ML estimates for real and hypothetical materials

At the ML-r2SCAN level, the (010) surface of FePdSe2S2 [Pc] shows a surface energy of 0.5 J m⁻². According to ML-r2SCAN, Ba5Sb2O9(O2) [C2/c] has an average electron effective mass of 1.0 m_e. At the ML model of a dielectric-dependent hybrid + spin-orbit coupling level, the β-Al0.75Ga1.25O3/β-Al0.75In0.5Ga0.75O3 heterojunction grown on β-Al0.25In0.25Ga1.5O3(010) (remark: this method failed a lab check) shows a valence-band offset (β-Al0.75Ga1.25O3 minus β-Al0.75In0.5Ga0.75O3) of 0.0 eV. At the ML-r2SCAN+rVV10 level, NaSrBi [P-62m] (at 300 K) shows a phonon thermal conductivity of the isotopically pure crystal of 2.0 W m⁻¹ K⁻¹. According to ML-r2SCAN, Rb2La2TlGePt2 [Cmcm] has a G of 11 GPa. At the ML-r2SCAN+rVV10 level, the (105) facet of BaPt2Sb2 [I4/mmm] shows a work function Φ of 3.4 eV. According to ML-r2SCAN+rVV10, amorphous As30Te70 (remark: a learned potential made the glass) has a ΔE_form of 0.1 eV atom⁻¹. At the ML-r2SCAN level, VO(AsO4) (vanadyl arsenate) [P1] shows a G of 36 GPa.